Calculated results with some random noise added

O vacancy in α-quartz SiO2 was studied in approximate HSE06, where its transition level for 0/-1 relative to the VBM equals 7.66 eV.

Substitutional As on the Si sublattice paired with substitutional Sb on the Si sublattice in silicon was studied in approximate HSE06, where its location of ε(+1/0) above the valence band edge equals 0.78 eV.

Within approximate HSE06, interstitial H in the first coordination shell of a single O interstitial in monoclinic HfO2 is found to have a transition level above valence band (+2/+1) of 0.51 eV.

Within approximate HSE06, barium in place of one zirconium atom in monoclinic ZrO2 (remark: the host may rearrange around Ba_Zr(+1); a lower state of Ba_Zr(+1) may be missing; the host may rearrange around Ba_Zr(0)) is found to have a transition level above valence band (+1/0) of 1.09 eV.

Within approximate HSE06, a V_Si vacancy in β-Si3N4 (remark: v_Si can rearrange into a lower defect) is found to have a ε(0/-1) above the valence band maximum of 1.24 eV.

Within approximate HSE06, Zn substituting for Sn with substitutional Ga on the Sn site as its nearest neighbour in rutile SnO2 is found to have a ε(-2/-3) referenced to the valence band edge of 1.87 eV.

Within approximate HSE06, Ca on Al's site next to Si on Al's site in wurtzite AlN is found to have a transition level above valence band (+2/+1) of -0.07 eV.

The W-on-In substitution immediately neighbouring an interstitial O atom in bixbyite In2O3 (Ia-3) was studied in approximate HSE06, where its (+3/+1) level measured from the valence band maximum equals 0.96 eV.